A fitted model's guesses for materials that may not exist (not calculations):

Mg4Sc2O9 (P-3c1) was studied in ML-DFT-HSE06, where its V/N equals 10.4 Å³/atom.

Within ML-DFT-r2SCAN, Lu15BiO16Se8 (Cm) is found to have a V/N of 16.5 Å³/atom.

Within ML-r2SCAN+rVV10, K2BaGeTeS3 (Cm) is found to have a V/N of 30.2 Å³/atom.

Within ML-r2SCAN+rVV10, KTlCl4 (P2_12_12_1) is found to have a V/N of 29.1 Å³/atom.